Surrogate-model predictions

monoclinic gallium sesquioxide, complex formed by C incorporated on the O sublattice and C in an interstitial position (C_O–C_i) | ML-HSE06 hybrid DFT (remark: shallow levels aren't counted) | (2+/+) CTL above the VBM 2.51 eV
diamond cubic Si (Fd-3m), Re on Si's site next to interstitial vanadium (V, which isn't a vacancy) | ML-HSE06 hybrid DFT | pairing energy (isolated defects minus complex) for neutral defects 1.29 eV
alpha-quartz SiO2 (P3221), Ag on Si's site next to B on Si's site | ML-estimated HSE06 hybrid DFT | pairing energy (isolated defects minus complex) for Ag_Si^3- + B_Si^- ⇌ (Ag_Si–B_Si)^4- -1.73 eV
4H-carborundum, complex formed by Cl incorporated on the C sublattice and Sc incorporated on the C sublattice (Cl_C–Sc_C) | estimated HSE06 hybrid DFT (remark: shallow levels aren't counted) | (3+/2+) CTL above the VBM 0.56 eV
monoclinic hafnium(IV) oxide, complex formed by Cu in an interstitial position and Cu in an interstitial position (Cu_i–Cu_i) | ML-estimated HSE06 hybrid DFT (remark: shallow levels aren't counted) | (2+/0) CTL above the VBM 4.41 eV
cubic yttrium sesquioxide (Ia-3), complex formed by Ga incorporated on the Y sublattice and In incorporated on the Y sublattice (Ga_Y–In_Y) | estimated HSE06 hybrid DFT (remark: shallow levels aren't counted) | (0/2−) CTL above the VBM 5.02 eV
zinc-blende cadmium(II) telluride (F-43m), migration of the N interstitial, q = -1 | ML-predicted r2SCAN meta-GGA | migration barrier 0.93 eV
rutile titanium(IV) oxide, complex formed by Br incorporated on the O sublattice and N in an interstitial position (Br_O–N_i) | ML-predicted HSE06 hybrid DFT (remark: shallow levels aren't counted) | (4+/3+) CTL above the VBM 0.79 eV
corundum (aluminum(III) oxide), complex formed by Be incorporated on the Al sublattice and F in an interstitial position (Be_Al–F_i) | ML-predicted HSE06 hybrid DFT (remark: shallow levels aren't counted) | (−/2−) CTL above the VBM 2.72 eV
beta-trisilicon tetranitride, complex formed by Ga incorporated on the Si sublattice and Ge incorporated on the Si sublattice (Ga_Si–Ge_Si) | surrogate HSE06 hybrid DFT (remark: shallow levels aren't counted) | (0/−) CTL above the VBM 0.56 eV
hafnium zirconate (Pc), complex formed by Fe incorporated on the Zr sublattice and Sc incorporated on the Hf sublattice (Fe_Zr–Sc_Hf), compositionally ordered alloy | estimated HSE06 hybrid DFT | pairing energy (isolated defects minus complex) for Fermi energy at the conduction band edge -0.4 eV
C (Fd-3m), vanadium (V, which isn't a vacancy) on C's site next to interstitial Co | estimated HSE06 hybrid DFT | pairing energy (isolated defects minus complex) for vanadium_C^0 + Co_i^0 ⇌ (vanadium_C–Co_i)^0 2.54 eV
h-BN (P63/mmc), Mg on B's site next to Sr on B's site | surrogate HSE06 hybrid DFT (remark: shallow levels aren't counted) | (−/2−) CTL above the VBM 3.67 eV
zinc-blende ZnSe (F-43m), migration of the As interstitial, q = -1 | ML-predicted HSE06 hybrid DFT | migration barrier 0.82 eV
zinc-blende aluminium arsenide (F-43m), migration of the N interstitial, q = +2 | ML-estimated HSE06 hybrid DFT | migration barrier 1.69 eV
wurtzite gallium mononitride (P6_3mc), migration of the Ag interstitial, q = +1 | ML-estimated r2SCAN meta-GGA | migration barrier 0.72 eV